Surrogate-model predictions

Pm-3m ScPt3(100) on Pm-3m TiTc(100)
functional: surrogate r²SCAN+rVV10
separation work: 4.59 J/m2

P63/mmc Pt2Si3(10-10) on C2/m Gd3BiO3(100)
functional: surrogate r²SCAN+rVV10
remark: this method failed a lab check: work of separation
separation work: 1.63 J/m2

hexagonal Mg(0001) on a γ-Ni(111) substrate
functional: surrogate r²SCAN+rVV10
separation work: 2.93 J/m2

tetragonal CuAl2(110) on a tetragonal TiH2(101) substrate
functional: surrogate r²SCAN+rVV10
separation work: 1.83 J/m2

tetragonal ZrSiSe(001) on a hexagonal HfB2(11-20) substrate
functional: surrogate r²SCAN+rVV10
separation work: 1.32 J/m2

P21/c NdS2(100) on R-3m Ba2NF(10-14)
functional: surrogate r²SCAN+rVV10
separation work: 1.11 J/m2

rhombohedral Ni3S2(10-11) on a cubic GaP(100) substrate
functional: surrogate r²SCAN+rVV10
remark: this method failed a lab check: work of separation
separation work: 1.33 J/m2

Mo(110) on TaSi2(10−11) (C40 structure)
functional: surrogate r²SCAN+rVV10
remark: this method has passed no lab check, and failed one on pairs that react
ideal work of separation (W_sep): 4.29 J/m2

orthorhombic Ta5B6(010) on a face-centered cubic Al(111) substrate
functional: surrogate r²SCAN+rVV10
separation work: 3.59 J/m2

K(110) deposited on Ta3N5(011)
functional: surrogate r²SCAN+rVV10
remark: this method failed its lab check
ideal work of separation (W_sep): 1.22 J/m2

P21/m Pt6Si5(001) on Imma MgB7(001)
functional: surrogate r²SCAN+rVV10
remark: this method failed a lab check: work of separation
separation work: 3.39 J/m2

TiSi2(021) [Cmcm] on a rhombohedral KErS2(10-14) substrate
functional: surrogate r²SCAN+rVV10
remark: this method failed a lab check: work of separation
separation work: 0.64 J/m2

Pnma TlAgTe(100) on P-3m1 CaMg2Sb2(0001)
functional: surrogate r²SCAN+rVV10
separation work: 0.67 J/m2

rutile-type IrO2(110) on an orthorhombic WP2(021) substrate
functional: surrogate r²SCAN+rVV10
separation work: 2.21 J/m2

trigonal Ti3O(0001) on an α-Li2O(111) substrate
functional: surrogate r²SCAN+rVV10
remark: this method failed a lab check: work of separation
separation work: 1.06 J/m2

CrB-type NiB(010) on a face-centered cubic Pb(100) substrate
functional: surrogate r²SCAN+rVV10
separation work: 1.7 J/m2